Machine-learning estimates, not calculations

When trigonal Pr2O2S(0001)/orthorhombic ScAlO3(001) is calculated with ML-estimated r²SCAN+rVV10, the ideal work of separation (W_sep) is 1.4 J/m^2.

When cubic ZrB12(111)/TiO2(101) (P4_2/mnm) is calculated with ML-estimated r²SCAN+rVV10 (remark: this method failed a lab check: work of separation), the ideal work of separation (W_sep) is 2.5 J/m^2.

When cubic LiI(111)/rhombohedral KSmS2(10-11) is calculated with ML-estimated r²SCAN+rVV10, the ideal work of separation (W_sep) is 0.5 J/m^2.

When a film of Ni(111) on Ti-terminated aluminium diboride-structured TiB2(0001) is calculated with ML-estimated r²SCAN+rVV10 (remark: this method has passed no lab check, and failed one on pairs that react), the separation work is 5.6 J/m^2.

When cubic LaSe(100)/tetragonal MoB(001) is calculated with ML-estimated r²SCAN+rVV10, the ideal work of separation (W_sep) is 2.2 J/m^2.

We ran ML-estimated r²SCAN+rVV10 on ζ-Fe2N-type W2C(111)/monoclinic NbSb2(001) and found that its ideal work of separation (W_sep) is 3.8 J/m^2.

We ran ML-estimated r²SCAN+rVV10 on CsCl-type TiRe(110)/tetragonal MoB(001) and found that its ideal work of separation (W_sep) is 5.9 J/m^2.

We ran ML-estimated r²SCAN+rVV10 on monoclinic MgV2O6(001)/ilmenite-type CaSnO3(0001) and found that its ideal work of separation (W_sep) is 0.5 J/m^2.

We ran ML-estimated r²SCAN+rVV10 on body-centered cubic V(100)/D8m V5Si3(100) and found that its ideal work of separation (W_sep) is 4.8 J/m^2.

We ran ML-estimated r²SCAN+rVV10 on tetragonal CoSn2(101)/tetragonal Ba2Nb5O9(001) and found that its ideal work of separation (W_sep) is 1.1 J/m^2.

When 1T-PtTe2(0001)/hexagonal BN(0001) is calculated with ML-estimated r²SCAN+rVV10 (remark: this method failed a lab check: work of separation), the ideal work of separation (W_sep) is 0.3 J/m^2.

We ran ML-estimated r²SCAN+rVV10 on R-3m RbLaO2(10-14) on Pnma SrSnO3(001) and found that its ideal work of separation (W_sep) is 0.8 J/m^2.